a-Al₂₄.₆Si₁₀Mg₂.₃Sc₁.₅O₆₁.₅ | ML-HSE06 (remark: a learned potential made the glass) | predicted gap with tail states: 5.5 eV
monoclinic K₂ScNb₈Cl₂₅ in C2/m, no. 12 | ML-r²SCAN | hole mass: 7 m_e
cubic Ga₂Si₂O₇ in Fd3̄m, no. 227 | ML-r²SCAN (remark: without LO-TO splitting) | highest zone-center phonon frequency: 920 cm⁻¹
orthorhombic Rb₂SnAs₂ in Ibam, no. 72 | ML-r²SCAN | bulk modulus: 18 GPa
amorphous Co33O29P38 | ML-r²SCAN (remark: a learned potential made the glass) | density: 4.8 g/cm³
tetragonal Ba₃FeMoTcO₉ in P4mm, no. 99 | ML-r²SCAN | predicted band gap: 0.0 eV
Ga₀.₆₈₇₅In₀.₃₁₂₅As/Ga₀.₈₇₅Al₀.₁₂₅As heterojunction (substrate: In₀.₃₇₅Ga₀.₆₂₅P(001)) | ML-HSE06 + spin-orbit coupling (remark: this method failed a lab check) | electron barrier from the first layer into the second: 0.4 eV
monoclinic U₂SnGeO₈ in Cm, no. 8 | ML-r²SCAN | mean linear thermal expansion at 300 K: 5 ppm/K
tetragonal Ta₃B₂(100) contact on tetragonal copper gallium sulfide (110) | ML-r2SCAN+rVV10 with HSE06 band edges (remark: this method failed a lab check) | electron barrier: 0.9 eV
Li4SrP2 in R-3m, Ge on P's site | ML-HSE06 (remark: further charges may be stable) | transition level above valence band (0/-1): 0.7 eV
a-Si₂₄.₅Ba₁₂Al₅O₃₈.₆N₁₉.₉ | ML-r²SCAN (remark: a learned potential made the glass) | static dielectric constant: 10
triclinic Bi₇Nb₃O₁₈ in P1, no. 1 | ML-r²SCAN | electronic permittivity: 5.9